Approximate values from a learned model for real and hypothetical materials (not calculations)

[ML-r2SCAN+rVV10] orthorhombic lutetium iodide in Cmcm, #63, absolute temperature 300 K: four-phonon share of heat-carrying phonon scattering in per cent = 10.3
[ML-r2SCAN shifted to the HSE06 gap] monoclinic Sc7Ga(AsO4)8 in C2/m, #12: nc(589 nm) = 1.89
[ML-r2SCAN] orthorhombic MgZn8Ru3Pt2 in Pnnm, #58: interband part of Im ε(ω) at a photon energy of 0.75 eV = 37.9
[ML-r2SCAN+SOC] monoclinic Ba2Sr6Te4SeS3 in C2/c, #15: linear spin-splitting coefficient for holes = 0.0000 eV Å
[ML-r2SCAN] hexagonal Zr27Zn6Ni2Ge in P-6m2, #187: CIELAB lightness L* = 81.4
[ML-r2SCAN] tetragonal Rh4Au5 in I4/mmm, #139: bulk modulus B = 188 GPa
[ML-r2SCAN] tetragonal Mg3Cu2AgMn3 in P4/mmm, #123: volume-normalized absorption cross section of a small nanosphere in water (700–1350 nm) = 4.02 μm²/μm³
[ML-r2SCAN] monoclinic BeAlTiN3 in Cc, #9: largest shear component of the piezoelectric strain tensor = 13.1 pC/N
[ML-r2SCAN] KNd(NH2)4 in C2/c (remark: 4f levels left out): predicted SOC-corrected band gap = 3.09 eV
[ML-r2SCAN] monoclinic RhPtNi4 in C2/m, #12: resistivity–mean free path product along the best axis = 6.28 ×10⁻¹⁶ Ω m²
[ML-r2SCAN+rVV10] rhombohedral AgCo2Sb in R-3m, #166: density of states at the Fermi level with spin-orbit coupling = 0.397 per eV per atom
[ML-HSE06+SOC] Al0.3125Ga0.6875As0.625Sb0.375/Hg0.4375Zn0.5625S0.4375Se0.4375Te0.125 heterojunction on a (110) GaAs substrate: predicted bandgap of Al0.3125Ga0.6875As0.625Sb0.375 = 1.05 eV
[ML-r2SCAN+rVV10 with HSE06 band edges] Gd3GaO6(110) on Rb2O(111) (remark: 4f levels left out): ΔEc (Gd3GaO6 relative to Rb2O) = 0.80 eV
[ML-r2SCAN] Ba2Sr2Ca5 in C2/m: ρ × λ (worst axis) = 51 ×10⁻¹⁶ Ω m²
[ML-r2SCAN+rVV10] orthorhombic SrCuScO2Se in Cmcm, #63: formation energy per atom including spin-orbit coupling = -2.51 eV/atom
[ML-r2SCAN+rVV10 and r2SCAN] orthorhombic SrGe3TeSe8 in Imm2, #44: largest electromechanical coupling k_t² = 5.06 %
[ML-r2SCAN] B4MgO8 in P-1: modulus of elasticity = 124 GPa
[ML-r2SCAN] Au2GeMoO6 in P-1, at 300 K: median MFP of heat-carrying phonons = 22.3 nm
[ML-r2SCAN+rVV10] triclinic Cs2K3Ni5As2P3S20 in P1, #1: largest frequency gap in the phonon band structure = 90 cm^-1
[ML-r2SCAN+rVV10] monoclinic Na2PuBr2I4 in C2/m, #12: energy separation to the next conduction band of the same spin = 0.06 eV
[ML-r2SCAN+rVV10 with HSE06 band edges] CdGaSbSe in R3m, O on Sb's site, in the growth that favours it most (remark: further charges may be stable): E_f(q = +1, EF = E_VBM) = 2.06 eV
[ML-r2SCAN+U+rVV10] trigonal Al2MoF9 in P-3m1, #164: average volume per atom = 12.7 A^3/atom
[ML-HSE06] AlGaHg2F8 in Pmm2: predicted smallest direct band-gap energy Eg,dir = 3.57 eV
[ML-r2SCAN] triclinic calcium uranate in P-1, #2: h⁺ polaron binding energy = 281 meV